# Machine-learning estimates for materials that may not exist

Task: estimate the ML-r²SCAN+rVV10 result for Sr2SiI6 in R-3.
Answer: shear modulus μ 6 GPa

Task: estimate the ML-DFT (r2SCAN) result for Ti5Rb12K8S20 in Cm.
Answer: shear modulus μ 9 GPa